Estimates for ideal, clean interfaces

Crystal & Method & Remark & Work per unit area to separate the interface into two free surfaces [J/m²] \\
\hline
AlB2-type YSi2 (10-11)/rhombohedral KPrS2 (0001) & estimated r2SCAN+rVV10 & this method failed a lab check: work of separation & 0.3 \\
Pm-3m ZrRh3(100) on Pnma Bi2S3(100) & estimated r2SCAN+rVV10 & this method failed a lab check: work of separation & 2.5 \\
hexagonal Pt2B (10-10)/rhombohedral Al4C3 (0001) & estimated r2SCAN+rVV10 & this method failed a lab check: work of separation & 2.4 \\
cubic TaC (100)/tetragonal CoSn2 (101) & estimated r2SCAN+rVV10 & - & 1.4 \\
C2/c Pd5B2(100) on P21/m ZrSe3(001) & estimated r2SCAN+rVV10 & this method failed a lab check: work of separation & 1.3 \\
cubic SrZrO3 (100)/chalcopyrite MgGeP2 (001) & estimated r2SCAN+rVV10 & - & 1.5 \\
P63/mcm Sc5Si3(0001) on Im-3m Nb(100) & estimated r2SCAN+rVV10 & - & 3.1 \\
Fm-3m YSe(100) on Amm2 KNbO3(100) & estimated r2SCAN+rVV10 & this method failed a lab check: work of separation & 0.6 \\
hexagonal Be (10-11)/wurtz-stannite Cu2CdSiSe4 (010) & estimated r2SCAN+rVV10 & this method failed a lab check: work of separation & 0.9 \\
B27-TiB (101)/hexagonal AlN (10-10) & estimated r2SCAN+rVV10 & this method failed a lab check: work of separation & 3.2 \\
Pm-3m VIr3(111) on P63/mmc Ti2AlN(0001) & estimated r2SCAN+rVV10 & - & 6 \\
rhombohedral Bi (01-15)/tetragonal Mo5Si3 (110) & estimated r2SCAN+rVV10 & - & 2.1 \\